Predictions of a model fitted to DFT for known or invented materials (not first-principles results)

Crystal, Symmetry, System, Method, Remark, Transition level above valence band (+1/0) [eV]
lithium triniobate (LiNb3O8), "Cmcm, no. 63", fluorine dopant on an oxygen site, ML-HSE, further charges may be stable, 3.91
Hg2HfO4, "Pnma, no. 62", interstitial hafnium, ML-DD-RSH-CAM, further charges may be stable, 3.28
Ag5AlS4, "I-4, no. 82", missing sulfur atom, ML-r²SCAN+rVV10 with HSE06 band edges, further charges may be stable, 0.71
Lu5GaS9, P-1, Ru on Ga's site, ML-HSE, further charges may be stable, 0.86
potassium aluminum tetrafluoride (KAlF4), "P21/m, no. 11", magnesium dopant on an aluminum site, ML-r²SCAN with HSE06 band edges, further charges may be stable, 1.33
C14H6N4O7, "P21, no. 4", interstitial oxygen, ML-HSE, further charges may be stable, 0.43
RbSmSiS4, "P212121, no. 19", silicon-on-sulfur antisite defect, ML-r²SCAN+rVV10 with HSE06 band edges, further charges may be stable; 4f levels left out, 1.84
Hg2GeO4, "Fddd, no. 70", fluorine dopant on an oxygen site, ML-HSE, further charges may be stable, 2.31